Machine-learning estimates, not calculations

ML-estimated r2SCAN+rVV10 predicts that the TaN(100) [Fm-3m]/DyH2(110) [Fm-3m] interface has an interfacial work of separation of 1.83 J/m2.
ML-estimated r2SCAN+rVV10 predicts that the CaHI(001) [P4/nmm]/SrS(100) [Fm-3m] interface has an interfacial work of separation of 0.24 J/m2.
ML-estimated r2SCAN+rVV10 predicts that the Ti3Se4(10-10) [P63/m]/HgCdO2(11-1) [C2/m] interface (remark: this method failed a lab check: work of separation) has an interfacial work of separation of 1.62 J/m2.
ML-estimated r2SCAN+rVV10 predicts that the Mo3B2(100) [P4/mbm]/Co2FeAl(110) [Fm-3m] interface has an interfacial work of separation of 4.46 J/m2.
ML-estimated r2SCAN+rVV10 predicts that the ThNi2(10-11) [P6/mmm]/MoO3(100) [Pnma] interface (remark: this method failed a lab check: work of separation) has an interfacial work of separation of 3.49 J/m2.
ML-estimated r2SCAN+rVV10 predicts that the Al2O3(01-12) [R-3c]/MgTi2O5(001) [Cmcm] interface has an interfacial work of separation of 1.85 J/m2.
ML-estimated r2SCAN+rVV10 gives Pmmn Ag3Sn(100) on Fd-3m HfW2(111) an interfacial work of separation of 3.7 J/m2.
ML-estimated r2SCAN+rVV10 predicts that the NbIr3(110) [Pm-3m]/Ni5Ge3(110) [C2] interface has an interfacial work of separation of 4.32 J/m2.
ML-estimated r2SCAN+rVV10 predicts that P6/mmm YSi2(10-10) on Fm-3m Ag(100) has an interfacial work of separation of 2.36 J/m2.
ML-estimated r2SCAN+rVV10 predicts that Fm-3m Li3Sb(110) on I-42d ZnSnP2(110) has an interfacial work of separation of 1.18 J/m2.
ML-estimated r2SCAN+rVV10 gives the Pt2B(0001) [P63/mmc]/ZnS(0001)A [P63mc] [4H polytype] interface (remark: this method failed a lab check: work of separation) an interfacial work of separation of 1.4 J/m2.
ML-estimated r2SCAN+rVV10 gives the CuS2(100) [Pa-3]/Ba2ZnO3(001) [C2/c] interface (remark: this method failed a lab check: work of separation) an interfacial work of separation of 0.58 J/m2.
ML-estimated r2SCAN+rVV10 predicts that the TaGe2(10-11) [P6222]/HfH2(112) [I4/mmm] interface has an interfacial work of separation of 2.59 J/m2.
ML-estimated r2SCAN+rVV10 gives P63/mcm Zr5Ge3(10-10) on P6/mmm HfB2(0001) an interfacial work of separation of 5.01 J/m2.
ML-estimated r2SCAN+rVV10 predicts that the CdSe(11-20) [P63mc]/Xe(110) [Fm-3m] interface has an interfacial work of separation of 0.16 J/m2.
ML-estimated r2SCAN+rVV10 predicts that the Zr3Al3C5(0001) [P63/mmc]/CoGa3(111) [P42/mnm] interface has an interfacial work of separation of 2.34 J/m2.